Values estimated by a neural network for real and hypothetical materials.

Calculations on C₁₅H₁₂O₇ (space group #2) with ML-r2SCAN+rVV10 yield a hole mass of 8.7 m0. With ML-r2SCAN+rVV10, we obtain for Ga₄TlKCs₂I₁₆ (space group #148) a hole mass of 5.2 m0. Calculations on Pr4PdO7 (space group C2/m) with ML-r2SCAN+rVV10 yield a hole mass of 2.24 m0. With ML-r2SCAN+rVV10, we obtain for H₁₀IrSe₃BrO₂ (space group #5) a hole mass of 2.81 m0. With ML-r2SCAN+rVV10, we obtain for Nb12V18Sb5I5F30 (space group Cm) a hole mass of 3.5 m0. With ML-r2SCAN+rVV10, we obtain for Ca₁₈H₁₄F₄I₂Nb₂S₂ (space group #2) a hole mass of 8.3 m0. With ML-DFT (r2SCAN), we obtain for FrLiF2 (space group C2/c) a hole mass of 8.0 m0. With ML-r2SCAN+rVV10, we obtain for AlCo₂BiSe₄ (space group #121) a hole mass of 1.60 m0. With ML-DFT (r2SCAN), we obtain for TiCr₃Na₃S₈ (space group #166) a hole mass of 1.66 m0. With ML-r2SCAN+rVV10, we obtain for Li₂KSb (space group #59) a hole mass of 0.46 m0. With ML-r2SCAN+rVV10, we obtain for NbHS2 (space group R3m) a hole mass of 0.93 m0. Calculations on Re₂RbCs₃O₉ (space group #4) with ML-DFT (r2SCAN) yield a hole mass of 36 m0. Calculations on Sn6TeF16 (space group C2/c) with ML-r2SCAN+rVV10 yield a hole mass of 3.9 m0. With ML-r2SCAN+rVV10, we obtain for VMn₁₃H₁₁S₉N₆O₂₀ (space group #12) a hole mass of 7.5 m0. With ML-r2SCAN+U, we obtain for GeIn₆O₁₁ (space group #9) a hole mass of 6.7 m0. Calculations on C₁₃H₃₂Br₂N₂O₂ (space group #1) with ML-r2SCAN+rVV10 yield a hole mass of 16.6 m0. With ML-r2SCAN+rVV10, we obtain for InYNa₂GeS₅ (space group #10) a hole mass of 0.79 m0. With ML-DFT (r2SCAN), we obtain for BaCaSe2O6 (space group Cc) a hole mass of 5.6 m0. With ML-DFT (r2SCAN), we obtain for V₃Nb₆O₁₁ (space group #166) a hole mass of 2.93 m0. With ML-r2SCAN+rVV10, we obtain for C₈H₁₆N₂O₂ (space group #14) a hole mass of 7.9 m0. Calculations on CsLiO (space group I4/mmm) with ML-r2SCAN+rVV10 yield a hole mass of 4.3 m0. Calculations on Fr₈O₃Cl₂ (space group #12) with ML-r2SCAN+rVV10 yield a hole mass of 5.5 m0. With ML-DFT (r2SCAN), we obtain for Al3C2N (space group P63/mmc) a hole mass of 1.05 m0. With ML-r2SCAN+rVV10, we obtain for YBa₂NaSe₄ (space group #10) a hole mass of 0.92 m0.